Source of all values: a machine-learned model estimating the named method's output, not calculations or measurements. Some random noise has been added.

For reference, the ML-HSE binding energy for neutral pair from neutral constituents (isolated defects minus complex) for the Mn–Al complex (Mn(Si)–Al(i)) in zincblende Si0.5Ge0.5 (F-43m, long-range-ordered alloy) is 2.3 eV.
In this work, the pairing energy (neutral defects, > 0 is attractive) for the complex formed by interstitial Al and a substitutional Ni impurity in diamond cubic Si at the ML-HSE level is 2.4 eV.
Turning to Hf0.9Si0.1O1.45N0.36 on SiGe(001) with a single Sc interstitial at the interface (remark: an idealized interface; a learned potential made the glass), the ML-r²SCAN dopant segregation energy amounts to -4.62 eV.
This section concerns Zn at a site normally held by Si at the buried interface of Mg-covered SiGe(001) (remark: an idealized interface), whose segregation energy in ML-r²SCAN is -1.8 eV.
Note that the ML-HSE E_bind (positive = bound) for neutral pair from neutral constituents for substitutional Si on the O site neighboring a Cl interstitial defect (Si_{O}–Cl_{i}) in α-SnO is about 0.19 eV.
The entry for the Cu_Ge–In_Ge pair in zinc-blende Si0.5Ge0.5 (F-43m, #216, ordered alloy phase) records the ML-HSE binding energy (neutral defects, > 0 is attractive) as 0.6 eV.
[ML-r²SCAN+rVV10] The film-substrate work of separation (including relaxation, with the impurity remaining on the surface where it is more stable) for In(101)/CeO2(111) with 1.1e15 Al atoms per square centimetre between film and substrate (remark: this method failed a lab check: a work of adhesion's change between two substrates) is 1.4 J m⁻².
